Estimates only: a machine-learned model predicted what each named method would give, and no value below is a calculation or measurement. Some random noise has been added.

The ML-estimated HSE06 data give the binding energy (drop in energy from two distant neutral defects to one neutral pair) for B at an interstitial site paired with the O interstitial at nearest-neighbour distance in HfO2 (Pca21) as 5.25 eV.
The ML-estimated HSE06 data give the defect-pair binding energy (all species neutral, positive for attraction) for Ru occupying one Ga site adjacent to the Ga monovacancy in GaAs as 0.30 eV.
The ML-estimated HSE06 result for the binding energy (neutral pair relative to its separate neutral parts, positive if bound) of a defect pair in Cu2O with H substituting for O next to the Bi-on-O substitution is 0.3 eV.
For the neutral complex binding energy for H at an interstitial site and the F interstitial on neighbouring sites in crystalline InGaZnO4, with Ga and Zn ordered in rows, the ML-estimated HSE06 value is 3.3 eV.
Next is Cl at an interstitial site immediately neighbouring a single Pt atom replacing Hf in hafnon, HfSiO4, where ML-estimated HSE06 puts the neutral-pair binding energy at 3.21 eV.
Turning to one H atom in place of a host O atom and the W-on-Si substitution in adjacent positions in the ZrSiO4 (I41/amd) lattice, the ML-estimated HSE06 neutral binding energy (referenced to the two isolated neutral defects, positive if pairing is favoured) amounts to -0.04 eV.
Based on ML-estimated HSE06, the neutral-pair binding energy (positive when the pair is more stable than its separate neutral parts) for a defect pair in BeO (P63mc) with substitutional La on the Be site next to interstitial W is estimated at about 0.1 eV.
As for an extra Mn atom between lattice sites and Se on the O sublattice in adjacent positions in the monoclinic HfO2 lattice, the pair binding strength (energy by which the neutral pair lies below its separate neutral constituents) with ML-estimated HSE06 comes out at about 0.2 eV.
As for P occupying one W site paired with one Cd atom in place of a host W atom at nearest-neighbour distance in monolayer WS2, the neutral-pair binding energy (positive when the pair is more stable than its separate neutral parts) with ML-estimated HSE06 comes out at 1.5 eV.
Using ML-estimated HSE06, we find that the defect binding energy (pair and separate parts all uncharged, positive means bound) for the 1NN complex of one Ga atom in place of a host W atom with C occupying one W site in monolayer WSe2 is about 1.6 eV.
Estimated complex binding energy (sum of the two neutral formation energies minus that of the neutral pair) for a defect pair in BAs (F-43m) with Na at an interstitial site next to F on the As sublattice (ML-estimated HSE06): about 3.09 eV.
We report the ML-estimated HSE06 pairing energy (isolated neutral defects minus neutral pair, positive if bound) for Li at an interstitial site and a single Na atom replacing Ce on neighbouring sites in CeO2 (Fm-3m) as 3.7 eV.
[ML-estimated HSE06] The pair stabilization energy (energy saved by combining two neutral defects into a neutral complex) for an added F atom on top of the layer next to the Mo-on-W substitution in monolayer WSe2 is 1.45 eV.
Method: ML-estimated HSE06; property: defect-pair binding energy (all species neutral, positive for attraction); structure: the first-neighbour pair formed by substitutional Au on the C site and O on the C sublattice in diamond; value: 6.5 eV.
[ML-estimated HSE06] The neutral complex binding energy for the N_O substitutional defect and an interstitial Co atom on neighbouring sites in crystalline InGaZnO4, with Ga and Zn ordered in rows is 2.66 eV.
ML-estimated HSE06 | Te substituting for O paired with a vacant Sn site at nearest-neighbour distance in litharge-type SnO (remark: all defects neutral) | pairwise binding energy | 0.9 eV
Property: pairing energy (isolated neutral defects minus neutral pair, positive if bound); system: BN (P63/mmc) containing a single Ni atom replacing B and vanadium at an interstitial site as nearest neighbours; ML-estimated HSE06 value: 2.3 eV.
Based on ML-estimated HSE06, the pairing energy (isolated neutral defects minus neutral pair, positive if bound) for the Re_Hf substitutional defect adjacent to the Nb_i defect in monoclinic HfO2 is estimated at 4.97 eV.
